ML estimates for materials that may not exist:

We ran an ML model of a dielectric-dependent hybrid with spin–orbit coupling on the interface of La₀.₅Bi₀.₅AlO₃ with LaAl₀.₅In₀.₅O₃, (001) orientation, at the in-plane lattice constant of YGaO₃ (remark: this method failed a lab check) and found that its CBO (second layer − the first layer) is 1.81 eV.

We ran an ML model of a dielectric-dependent hybrid with spin–orbit coupling on the interface of PbSn₀.₅Ti₀.₅O₃ with SrTiO₃, (001) orientation, at the in-plane lattice constant of AgNbO₃ (remark: this method failed a lab check) and found that its CBO (second layer − the first layer) is -0.35 eV.

We ran an ML model of a dielectric-dependent hybrid with spin–orbit coupling on β-AlGaO3/β-Al1.5In0.5O3 on β-Al1.25Ga0.75O3(001) (remark: this method failed a lab check) and found that its CBO (second layer − the first layer) is -0.26 eV.

We ran an ML model of a dielectric-dependent hybrid with spin–orbit coupling on the interface of AgTa₀.₇₅Nb₀.₂₅O₃ with LaAl₀.₂₅Sc₀.₇₅O₃, (001) orientation, at the in-plane lattice constant of SrTiO₃ (remark: this method failed a lab check) and found that its CBO (second layer − the first layer) is 2.76 eV.